# Estimates from a network trained on simulations (not first-principles results)

ML-HSE06 + SOC run on GaSb/InAlAs (In content 18.75%) heterojunction on In0.625Al0.375As(001) (remark: this method failed a lab check) finished: barrier height for holes going from GaSb to In0.1875Al0.8125As = 1.13 eV